At the ML-DFT (r2SCAN) level, V_Ga× in gallium oxide (space group #33) (in the gallium-rich limit) shows a defect formation enthalpy ΔHf of 8.83 eV.

According to ML-DFT (r2SCAN), RhPt2Zn (space group #65) has a modulus of rigidity (G) of 97 GPa.

According to ML-r2SCAN+rVV10 with HSE06 band edges, baddeleyite-type ZrO2 (−111) with a Rh (111) overlayer has a Schottky barrier Φn of 2.03 eV.

According to ML-DFT (r2SCAN), Zr2FeAg (space group P4/mmm) has a bare plasma frequency ωpl of 4.16 eV.

At the ML-r2SCAN+rVV10 level, aluminum hafnium oxynitride glass (Hf/(Al+Hf) = 0.23, N/(N+O) = 0.25) (remark: a learned potential made the glass) shows a formation energy relative to the pure elements of -2.81 eV/atom.

At the ML-DFT (r2SCAN) level, the (101) surface of Pb2ZnSi2O7 (space group P1) shows an ionization energy of 6.03 eV.

At the ML-DFT (r2SCAN) level, a Fe3Ir electrode on Al2O3 (remark: a learned potential made the glass; this method failed a lab check) shows a Φm,eff of 4.57 eV.

According to ML-hybrid DFT (HSE06), Fr4O5W (space group #79) has an estimated energy band gap of 4.02 eV.

At the ML-r2SCAN+rVV10 level, a (0 1 2) slab of Cs6InCd (space group #38) shows a specific surface energy of 0.14 J/m².

At the ML-r2SCAN with hybrid band edges level, the LuNbO4/GaP insulator-semiconductor interface (remark: a learned potential made the glass; this method failed a lab check) shows an electron tunneling barrier of 0.56 eV.

According to ML-DFT (r2SCAN), a (0 0 1) slab of Fe3Co2 (space group #139) has a specific surface energy of 2.79 J/m².

According to ML-DFT (r2SCAN), the (10-11) surface of Hf3SbAs2 (space group P63/mmc) has a specific surface energy of 1.14 J/m².

According to ML-DFT (r2SCAN), amorphous Co75Cu6Zr11Ga8 (remark: a learned potential made the glass) has a formation energy relative to the pure elements of 0.00 eV/atom.

At the ML-DFT (r2SCAN) level, crystalline Ni3Pt on amorphous Al2O3 with 7 O/nm² between them (remark: a learned potential made the glass; this method failed a lab check) shows a Φm,eff of 6.40 eV.

At the ML-r2SCAN+rVV10 level, Mo-terminated MoB2 (0001) with a Pt (001) overlayer (remark: this method failed a lab check) shows a W_sep of 5.76 J/m².

According to ML-DFT (r2SCAN), Ti and P on each other's sites in Ti2NiP (space group #11) (charge: 0) has an E_f (close antisite pair) of 3.73 eV.

At the ML model of a learned potential level, germanium aluminum tantalum oxynitride glass (Al/(Ge+Al+Ta) = 0.13, Ta/(Ge+Al+Ta) = 0.13, N/(N+O) = 0.23) shows a ρ_mass of 4.25 g/cm^3.

According to ML-DFT (r2SCAN), Y2ZrSc4In5Cu8 (space group #10) has a bare plasma frequency ωpl of 2.96 eV.

At the ML-hybrid DFT (HSE06) level, Fe3CrPtO6 (space group #15) shows an ε_inf of 6.31.

According to ML-r2SCAN+rVV10, Te0.54Si0.31Ge0.15 glass (remark: a learned potential made the glass) has a mass density ρm of 4.50 g/cm^3.

At the ML-HSE06+SOC level, the interface of GaSb0.3125As0.6875 with GaSb0.9375As0.0625 (substrate: InP(001)) (remark: this method failed a lab check) shows a valence band offset of GaAs0.6875Sb0.3125 with respect to GaAs0.0625Sb0.9375 of -0.44 eV.

At the ML-r2SCAN+rVV10 level, ordered CdSe0.5S0.5 (space group #198) shows an estimated energy band gap of 1.26 eV.

At the ML-r2SCAN+D3 level, S0.81Ge0.12Ga0.07 glass (remark: a learned potential made the glass) shows an estimated band gap Eg excluding band-tail states of 2.06 eV.

At the ML-DFT (r2SCAN) level, Ca2SiGePt6 (space group Ama2) shows a bare plasma frequency ωpl of 3.49 eV.